# Output of a DFT surrogate for known or invented materials (not simulated directly)

ML-r2SCAN + SOC run on CuF₆MgRh [#102] finished: spin-orbit-induced spin splitting in the valence band = 7.85 meV
ML-r2SCAN + SOC run on In₂S₃Zr [#11] finished: spin-orbit-induced spin splitting in the valence band = 0.00 meV
ML-r2SCAN + SOC run on InScSe₄Zn [#14] finished: spin-orbit-induced spin splitting in the valence band = 0.00 meV
ML-r2SCAN + SOC run on Cs₃F₉HgMg₂ [#164] finished: spin-orbit-induced spin splitting in the valence band = 0.00 meV
ML-r2SCAN + SOC run on CaC2P2 [P2/m] finished: spin-orbit-induced spin splitting in the valence band = 0.00 meV
ML-r2SCAN + SOC run on CuSrTe₃Y [#11] finished: spin-orbit-induced spin splitting in the valence band = 0.00 meV
ML-r2SCAN + SOC run on CdFe₂Mo₆S₉ [#62] finished: spin-orbit-induced spin splitting in the valence band = 0.00 meV
ML-r2SCAN + SOC run on RaS₂Te [#113] finished: spin-orbit-induced spin splitting in the valence band = 0.62 meV
ML-r2SCAN + SOC run on SSe₃Te₄Zn₈ [#122] finished: spin-orbit-induced spin splitting in the valence band = 0.00 meV
ML-r2SCAN + SOC run on AuCeRbS₃ [#63] finished: spin-orbit-induced spin splitting in the valence band = 0.00 meV
ML-r2SCAN + SOC run on CuGdOS [#129] finished: spin-orbit-induced spin splitting in the valence band = 0.00 meV
ML-r2SCAN + SOC run on Ga16H20BrPd [P21] finished: spin-orbit-induced spin splitting in the valence band = 8.29 meV
ML-r2SCAN + SOC run on C₅H₆N₃NaO₇ [#11] finished: spin-orbit-induced spin splitting in the valence band = 0.00 meV
ML-r2SCAN + SOC run on FeGaLa₂O₁₂W₂ [#9] finished: spin-orbit-induced spin splitting in the valence band = 3.94 meV
ML-r2SCAN + SOC run on BeBr₄CdH₁₂N₈Zn₁₄ [#4] finished: spin-orbit-induced spin splitting in the valence band = 3.52 meV
ML-r2SCAN + SOC run on GeOH2 [Pnna] finished: spin-orbit-induced spin splitting in the valence band = 0.00 meV